Estimated by a model fitted to DFT

| Crystal | Functional | Remark | Work of separation [J/m²] |
|---|---|---|---|
| Fd-3m LuRh2(111) on Pm-3m MgAg(110) | ML-predicted r2SCAN+rVV10 | - | 3.1 |
| tetragonal Bi2O2Te(103) on top of cubic TlBr(110) | ML-predicted r2SCAN+rVV10 | - | 0.4 |
| cubic LaSn3(110) on top of orthorhombic Sc2Te3(001) | ML-predicted r2SCAN+rVV10 | this method failed a lab check: work of separation | 0.9 |
| cubic TbHg(100) on top of fcc Al(100) | ML-predicted r2SCAN+rVV10 | - | 2.3 |
| cubic Laves phase PrPt2(100) on top of tetragonal ScVO4(101) | ML-predicted r2SCAN+rVV10 | this method failed a lab check: work of separation | 1.9 |
| I4/mmm MoSi2(001) on Fm-3m DyH2(110) | ML-predicted r2SCAN+rVV10 | - | 2.1 |
| cubic HfB12(111) on top of bcc K(110) | ML-predicted r2SCAN+rVV10 | - | 1.6 |
| Pnma PdSi(011) on P4/mmm FeNi(101) | ML-predicted r2SCAN+rVV10 | - | 3.3 |
| hexagonal Na3P(0001) on top of trigonal MgO2H2(0001) | ML-predicted r2SCAN+rVV10 | - | 0.6 |
| hexagonal Ru7B3(0001) on top of CsCl-type YbPd(111) | ML-predicted r2SCAN+rVV10 | - | 3.3 |
| orthorhombic FeSe2(010) on top of rhombohedral AlF3(10-14) | ML-predicted r2SCAN+rVV10 | - | 0.8 |
| orthorhombic ZrSi(010) on top of rhombohedral MoS2(0001) | ML-predicted r2SCAN+rVV10 | this method failed a lab check: work of separation | 0.4 |
| cubic CeO2(111) on top of hexagonal K3Bi(0001) | ML-predicted r2SCAN+rVV10 | - | 0.7 |
| hexagonal AuSn(10-11) on top of α-Pt2Si(112) | ML-predicted r2SCAN+rVV10 | - | 2 |
| cubic Cu3NbSe4(110) on top of monoclinic LaTaO4(100) | ML-predicted r2SCAN+rVV10 | - | 0.8 |
| cubic NaCl(110) on top of tetragonal CuAlSe2(101) | ML-predicted r2SCAN+rVV10 | - | 0.4 |
| hexagonal NdGa2(10-12) on top of tetragonal LaOF(100) | ML-predicted r2SCAN+rVV10 | this method failed a lab check: work of separation | 1.3 |
| cubic CoSi2(111) on top of cubic ZrO2(111) | ML-predicted r2SCAN+rVV10 | this method failed a lab check: work of separation | 1.8 |
| hexagonal LaCu2(0001) on top of tetragonal BaTe2(100) | ML-predicted r2SCAN+rVV10 | this method failed a lab check: work of separation | 2 |
| hcp Lu(10-10) on top of tetragonal Bi2O2Te(112) | ML-predicted r2SCAN+rVV10 | this method failed a lab check: work of separation | 4.8 |
| cubic Mo3Ge(110) on top of α-V2C(010) | ML-predicted r2SCAN+rVV10 | - | 5.5 |
| cubic KTaO3(110) on top of orthorhombic CaTiO3(100) | ML-predicted r2SCAN+rVV10 | - | 2.7 |
| Imma BaAg2(112) on Pm-3m TbZn(110) | ML-predicted r2SCAN+rVV10 | - | 1.7 |
| P63/mmc Ru(0001) on P42/mnm CoF2(101) | ML-predicted r2SCAN+rVV10 | this method failed a lab check: work of separation | 1.3 |
| cubic HfN(100) on top of CrB-type NiB(111) | ML-predicted r2SCAN+rVV10 | - | 2.8 |
| I41/amd Sn(110) on P63/mmc BaAgP(10-12) | ML-predicted r2SCAN+rVV10 | this method failed a lab check: work of separation | 1.2 |
| tetragonal Sr2TiO4(001) on top of orthorhombic La3TaO7(001) | ML-predicted r2SCAN+rVV10 | - | 1.7 |
| trigonal Sc2C(01-11) on top of rhombohedral NaTmS2(10-14) | ML-predicted r2SCAN+rVV10 | this method failed a lab check: work of separation | 1.2 |
| Pnma SnS(100) on F-43m CuBr(110) | ML-predicted r2SCAN+rVV10 | - | 0.3 |
| film of RuAl(110) on CdF2(111) | ML-predicted r2SCAN+rVV10 | this method failed a lab check: a work of adhesion's change between two substrates | 1.1 |
| monoclinic TaSe3(001) on top of tetragonal Bi2O2Te(103) | ML-predicted r2SCAN+rVV10 | this method failed a lab check: work of separation | 0.5 |
| tetragonal Ni3P(110) on top of rock-salt GdSb(100) | ML-predicted r2SCAN+rVV10 | - | 1.9 |